Estimates, from a fitted model

Columns: ML-estimated Debye temperature θ_D [K]; ML-estimated melting temperature T_m [kelvins]; ML-estimated formation enthalpy [eV/atom]; ML-estimated bulk modulus [GPa]
SnTaSe2: 193 1400 -0.74 67
In2PrAs2 (space group I4/mmm): 230 1300 -0.75 61
Fe2GeC: 434 1300 -0.02 170
Pt2Ru: 356 2100 0.01 300
LuO3: 358 1600 -2.45 120
Pt2Ni3Ce2: 216 1500 -0.68 120
YPPd: 323 1900 -1.37 120
SiNi5S: 392 1500 -0.41 170